AlNbO4 (P2/c), O migration by the vacancy mechanism, charge: -2, path: the easiest / ML-r2SCAN on a learned potential's paths / migration barrier 1.22 eV
Ba2MgSb2 (#72), interstitial Mg diffusion, ion charge: 2, path: the easiest / ML-r2SCAN+rVV10 on a learned potential's paths / migration barrier 0.69 eV
Ti7WN8 (Fm-3m), N migration by the vacancy mechanism, path: the easiest / ML-r2SCAN on a learned potential's paths / migration barrier 3.31 eV
Sr3Sc2O5S (#123), interstitial Sr diffusion, ion charge: 2, path: the easiest / ML-HSE06 on a learned potential's paths / migration barrier 0.38 eV
ZrFeSi (#129), Si vacancy migration, path: the easiest / ML-r2SCAN on a learned potential's paths / migration barrier 1.86 eV
Fe2CoSiS4 (#121), interstitial Fe diffusion, ion charge: 1, path: the easiest / ML-HSE06 on a learned potential's paths / migration barrier 0.78 eV
PdCu2Zn3 (#123), interstitial Zn diffusion, path: the easiest / ML-r2SCAN on a learned potential's paths / migration barrier 0.14 eV
C13H8Cl2O (#15), C vacancy migration, ion charge: 2, path: the easiest / ML-HSE06 on a learned potential's paths / migration barrier 0.98 eV
BeCd7Te8 (#216), Cd vacancy migration, ion charge: 2, path: the easiest / ML-r2SCAN+rVV10 on a learned potential's paths / migration barrier 0.91 eV
Ca3Sb4Se2 (#58), interstitial Ca diffusion, ion charge: 2, path: the easiest / ML-r2SCAN on a learned potential's paths / migration barrier 0.71 eV
BaSrCoWO6 (#160), Sr vacancy migration, ion charge: 1, path: the easiest / ML-r2SCAN+U on a learned potential's paths / migration barrier 2.99 eV
Ba2Ta2TeO10 (#61), interstitial Ba diffusion, ion charge: 2, path: the easiest / ML-HSE06 on a learned potential's paths / migration barrier 1.47 eV
C4H9CdCl3N2O (P21/c), C migration by the vacancy mechanism, charge: 2, path: the easiest / ML-HSE06 on a learned potential's paths / migration barrier 1.10 eV
GeSe3 (C2221), Se migration by the interstitial mechanism, path: the easiest / ML-r2SCAN on a learned potential's paths / migration barrier 0.49 eV
MgZrO3 (magnesium zirconate) (#62), Mg vacancy migration, ion charge: 2, path: the easiest / ML-r2SCAN on a learned potential's paths / migration barrier 2.40 eV
W4Ga (#69), W vacancy migration, path: the easiest / ML-r2SCAN on a learned potential's paths / migration barrier 2.19 eV